Estimates, from a fitted model

ML-estimated energy of formation [eV per atom]:
La1.96Ce0.04C2.566: -0.36
Hf0.94Al0.06N1.15: -1.84
Mn2WO4: -2.06
LiAl3O5: -3.28
PrSi6: -0.20
Na2PO4: -2.53
WNCl: -0.71
Rh2Au: 0.12
YTc: -0.11
BaCd3Cl8: -1.74
C2/m PtMo5: -0.07
Nd0.95Yb0.05CoO2.985: -2.59
CeSi3: -0.54
CrCoI (Fm-3m, #225): -0.23
Cmcm AlPCl: -1.11
ScIO: -2.81